Machine-learning estimates, not calculations

Y3Al5O12 [Ia-3d], S migration by the interstitial mechanism, garnet, charge -2
functional: surrogate HSE06
migration barrier: 1.12 eV

diamond cubic elemental silicon [Fd-3m], iron in an interstitial position adjacent to a substitutional tin dopant (Fe_i–Sn_Si)
functional: surrogate HSE06
remark: shallow levels aren't counted
(1+/0) defect level above the top of the valence band: 0.79 eV

cassiterite (tin(IV) oxide), copper in an interstitial position adjacent to tantalum incorporated on the tin sublattice (Cu_i–Ta_Sn)
functional: estimated HSE06
pair binding energy for n-type limit, E_F = E_c (> 0 is attractive): -0.15 eV

hafnium dioxide [Pca21], beryllium in an interstitial position adjacent to tantalum incorporated on the hafnium sublattice (Be_i–Ta_Hf)
functional: estimated HSE06
pair binding energy for (Ta_Hf-Be_i)^0 formed from Ta_Hf^0 + Be_i^0 (> 0 is attractive): 0.54 eV

ordered zinc blende SiGe, interstitial ruthenium diffusion, doubly positive
functional: ML-predicted r2SCAN
migration barrier: 1.28 eV

zirconium(IV) silicate [I41/amd], beryllium incorporated on the silicon sublattice adjacent to arsenic incorporated on the oxygen sublattice (Be_Si–As_O)
functional: ML-estimated HSE06
pair binding energy for (As_O-Be_Si)^1- formed from As_O^1+ + Be_Si^2- (> 0 is attractive): 1.9 eV

bixbyite indium sesquioxide, indium divacancy (Vac_In–Vac_In)
functional: surrogate HSE06
remark: shallow levels aren't counted
(1-/3-) defect level below the bottom of the conduction band: 0.31 eV

HfSiO4 [I41/amd], In on Si's site next to Te on O's site
functional: ML-estimated HSE06
pair binding energy for (In_Si-Te_O)^1+ formed from In_Si^1- + Te_O^2+ (> 0 is attractive): 2.02 eV

monoclinic gallia, zinc incorporated on the gallium sublattice adjacent to tellurium incorporated on the oxygen sublattice (Zn_Ga–Te_O)
functional: ML-HSE06
remark: shallow levels aren't counted
(1+/1-) defect level above the top of the valence band: 2.13 eV

4H-carborundum, vacant silicon site adjacent to platinum incorporated on the carbon sublattice (Vac_Si–Pt_C)
functional: estimated HSE06
pair binding energy for (Pt_C-Vac_Si)^1- formed from Pt_C^0 + Vac_Si^1- (> 0 is attractive): 5.37 eV

beta-trisilicon tetranitride, scandium incorporated on the silicon sublattice adjacent to carbon incorporated on the silicon sublattice (Sc_Si–C_Si)
functional: surrogate HSE06
remark: shallow levels aren't counted
(2-/3-) defect level above the top of the valence band: 4.73 eV

CuAu-I ordered InGaAs2 [P-4m2], Sc on In's site next to interstitial K, an ordered alloy
functional: ML-HSE06
pair binding energy for (Sc_In-K_i)^1+ formed from Sc_In^0 + K_i^1+ (> 0 is attractive): 0.06 eV

TiO2 [I41/amd], Se migration by the interstitial mechanism, anatase, charge -2
functional: ML-estimated r2SCAN
migration barrier: 1.09 eV

MgO [Fm-3m], Cl migration by the interstitial mechanism, rock-salt, charge +1
functional: estimated HSE06
migration barrier: 1.61 eV

α-quartz SiO2 [P3221], Li on Si's site next to P on O's site
functional: ML-predicted HSE06
remark: shallow levels aren't counted
(1-/2-) defect level above the top of the valence band: 5.67 eV

tetragonal strontium titanium oxide, interstitial indium diffusion, singly positive
functional: ML-r2SCAN
migration barrier: 1.09 eV

indium gallium zinc oxide [P2/m], beryllium in an interstitial position adjacent to tin incorporated on the indium sublattice (Be_i–Sn_In), compositionally ordered alloy
functional: estimated HSE06
remark: shallow levels aren't counted
(3+/1+) defect level above the top of the valence band: 2.92 eV

theta-aluminium oxide, sodium in an interstitial position adjacent to silicon incorporated on the aluminum sublattice (Na_i–Si_Al)
functional: estimated HSE06
remark: shallow levels aren't counted
(2+/0) defect level above the top of the valence band: 5.27 eV

zinc blende gallium(III) antimonide, nitrogen incorporated on the antimony sublattice adjacent to carbon incorporated on the gallium sublattice (N_Sb–C_Ga)
functional: ML-estimated HSE06
pair binding energy for (C_Ga-N_Sb)^1+ formed from C_Ga^1+ + N_Sb^0 (> 0 is attractive): -0.12 eV

3C-gallium monophosphide, manganese incorporated on the gallium sublattice adjacent to fluorine incorporated on the phosphorus sublattice (Mn_Ga–F_P)
functional: ML-HSE06
remark: shallow levels aren't counted
(1+/0) defect level above the top of the valence band: 1.05 eV

zinc blende cadmium(II) telluride, interstitial chromium diffusion, singly positive
functional: ML-predicted r2SCAN
migration barrier: 0.47 eV

wurtzite gallium mononitride, migration of the Nb_Ga–Vac_Ga pair, triply negative
functional: ML-estimated r2SCAN
migration barrier: 2.47 eV

hafnium zirconate [Pc], yttrium incorporated on the hafnium sublattice adjacent to nitrogen incorporated on the oxygen sublattice (Y_Hf–N_O), compositionally ordered alloy
functional: ML-predicted HSE06
pair binding energy for (N_O-Y_Hf)^1+ formed from N_O^2+ + Y_Hf^1- (> 0 is attractive): 0.44 eV

monoclinic ZrO2 [P21/c], Ca on Zr's site next to Hf on Zr's site
functional: ML-HSE06
pair binding energy for (Ca_Zr-Hf_Zr)^0 formed from Ca_Zr^0 + Hf_Zr^0 (> 0 is attractive): 0.02 eV

ZB indium monophosphide, manganese in an interstitial position adjacent to gallium incorporated on the phosphorus sublattice (Mn_i–Ga_P)
functional: ML-HSE06
pair binding energy for (Ga_P-Mn_i)^3+ formed from Ga_P^1+ + Mn_i^2+ (> 0 is attractive): 0.32 eV

A-lanthanum(III) oxide, phosphorus incorporated on the oxygen sublattice adjacent to indium incorporated on the lanthanum sublattice (P_O–In_La)
functional: surrogate HSE06
pair binding energy for (In_La-P_O)^7+ formed from In_La^0 + P_O^7+ (> 0 is attractive): 1.13 eV

carbon [Fd-3m], carbon interstitial adjacent to a substitutional oxygen dopant (C_i–O_C)
functional: surrogate HSE06
pair binding energy for (O_C-C_i)^1+ formed from O_C^1+ + C_i^0 (> 0 is attractive): 4.61 eV

zinc blende gallium monoarsenide, magnesium incorporated on the gallium sublattice adjacent to a gallium-on-arsenic antisite defect (Mg_Ga–Ga_As)
functional: ML-predicted HSE06
pair binding energy for neutral pair from neutral constituents (> 0 is attractive): 0.9 eV

tetragonal germanium oxide, vacant oxygen site adjacent to zirconium incorporated on the germanium sublattice (Vac_O–Zr_Ge)
functional: surrogate HSE06
remark: shallow levels aren't counted
(2+/0) defect level above the top of the valence band: 2.63 eV

wurtzite zinc monoxide [P63mc], beryllium in an interstitial position adjacent to magnesium incorporated on the zinc sublattice (Be_i–Mg_Zn)
functional: surrogate HSE06
pair binding energy for neutral pair from neutral constituents (> 0 is attractive): 0.02 eV

rhombohedral lanthanum aluminum oxide [R-3c], copper in an interstitial position adjacent to niobium incorporated on the aluminum sublattice (Cu_i–Nb_Al)
functional: ML-HSE06
remark: shallow levels aren't counted
(2+/1+) defect level above the top of the valence band: 4.11 eV

bixbyite scandium(III) oxide, selenium incorporated on the oxygen sublattice adjacent to carbon incorporated on the oxygen sublattice (Se_O–C_O)
functional: estimated HSE06
remark: shallow levels aren't counted
(2+/1+) defect level below the bottom of the conduction band: 2.7 eV